| crystal | symmetry | theory | Drude plasma energy ħΩ_p [eV] |
|---|---|---|---|
| CaHf3C4 | P2/c, no. 13 | ML-r2SCAN | 4.2 |
| La2Cu6Si | R-3m, no. 166 | ML-r2SCAN | 3.7 |
| Pt4Au5Be | P4/mmm, no. 123 | ML-r2SCAN | 6.5 |
| MgSn2Al6 | C2/m, no. 12 | ML-r2SCAN | 8.4 |